According to ML-r²SCAN, Ba3Mg4Zr4ZnO16 [Amm2] has a vibrational free energy (200 K) of 50 meV/atom.
According to ML-r²SCAN+rVV10, CsFeS₂ (cesium iron sulfide) [R3̄m] has a vibrational free energy (200 K) of 3 meV/atom.
At the ML-r²SCAN level, La₂AsSeF [C2/m] shows a vibrational free energy (200 K) of -1 meV/atom.
According to ML-r²SCAN, HoGaS (holmium gallium sulfide) [Pnma] has a vibrational free energy (200 K) of 6 meV/atom.
At the ML-r²SCAN level, Si₆P₅ [R3̄c] shows a vibrational free energy (200 K) of 45 meV/atom.
According to ML-r²SCAN, Ca₂FeH₆ (calcium iron hydride) [Fm3̄m] has a vibrational free energy (200 K) of 145 meV/atom.
At the ML-r²SCAN level, MnFe5B3 [Fmmm] shows a vibrational free energy (200 K) of 53 meV/atom.
At the ML-r²SCAN+U level, Ca₄BeO₆ (calcium beryllium oxide) [R3̄c] shows a vibrational free energy (200 K) of 54 meV/atom.
At the ML-r²SCAN+rVV10 level, CdAl₂GeN₄ [Pmn2₁] shows a vibrational free energy (200 K) of 78 meV/atom.
According to ML-r²SCAN+rVV10, GaSiS₃ [P4₃32] has a vibrational free energy (200 K) of 31 meV/atom.
At the ML-r²SCAN+U level, Cs₃CoFe₃O₈ (cesium cobalt iron oxide) [P1] shows a vibrational free energy (200 K) of 34 meV/atom.
At the ML-r²SCAN level, ordered ZnTe₀.₂S₀.₈ [I4̄m2] shows a vibrational free energy (200 K) of 13 meV/atom.
According to ML-r²SCAN, SrSc4Ge5O17 [P21/m] has a vibrational free energy (200 K) of 63 meV/atom.
At the ML-r²SCAN+rVV10 level, BaCeAs₂ (barium cerium arsenide) [Fd3̄m] shows a vibrational free energy (200 K) of -11 meV/atom.
At the ML-r²SCAN+rVV10 level, HfPS4 [C2/m] shows a vibrational free energy (200 K) of 29 meV/atom.
According to ML-r²SCAN+rVV10, CsRbPbCl₆ (cesium rubidium lead chloride) [Cm] has a vibrational free energy (200 K) of -17 meV/atom.
According to ML-r²SCAN, CaBe₂P₂ (calcium beryllium phosphide) [P3̄m1] has a vibrational free energy (200 K) of 52 meV/atom.
At the ML-r²SCAN level, BaIr₃Rh₄O₁₃ (barium iridium rhodium oxide) [P3m1] shows a vibrational free energy (200 K) of 61 meV/atom.
At the ML-r²SCAN+rVV10 level, CaF₂ (calcium fluoride) [Pnnm] shows a vibrational free energy (200 K) of 33 meV/atom.
According to ML-r²SCAN, KBeF₃ (potassium beryllium fluoride) [Pnma] has a vibrational free energy (200 K) of 47 meV/atom.
According to ML-r²SCAN, GeC [R3m] has a vibrational free energy (200 K) of 82 meV/atom.
At the ML-r²SCAN+U level, BiGaO₃ (bismuth gallium oxide) [R3c] shows a vibrational free energy (200 K) of 42 meV/atom.
At the ML-r²SCAN+rVV10 level, K₄Cu₂Te₂S [I4̄2m] shows a vibrational free energy (200 K) of -15 meV/atom.
According to ML-r²SCAN, BaSiN2 [Cmce] has a vibrational free energy (200 K) of 67 meV/atom.
According to ML-r²SCAN, BaZr₃O₄F₆ [Fm3̄m] has a vibrational free energy (200 K) of 49 meV/atom.
According to ML-r²SCAN, Zn₂VO₃(AsO₄) [Cm] has a vibrational free energy (200 K) of 59 meV/atom.
At the ML-r²SCAN+rVV10 level, Ca₁₅PoS₁₄ [Immm] shows a vibrational free energy (200 K) of 18 meV/atom.
According to ML-r²SCAN+rVV10, K₃Li₆La₃MgTe₁₀ [R3̄m] has a vibrational free energy (200 K) of -5 meV/atom.
According to ML-r²SCAN+rVV10, Ba₂Ca₂BiCuO [I4mm] has a vibrational free energy (200 K) of -8 meV/atom.
At the ML-r²SCAN+U level, Mn(HCrO₄)₂ [P2₁/c] shows a vibrational free energy (200 K) of 105 meV/atom.
According to ML-r²SCAN, Hf₄UBi₃S₄ (hafnium uranium bismuth sulfide) [P4/nmm] has a vibrational free energy (200 K) of -1 meV/atom.
According to ML-r²SCAN, La₆NiTi₂S₁₄ (lanthanum nickel titanium sulfide) [P3] has a vibrational free energy (200 K) of 14 meV/atom.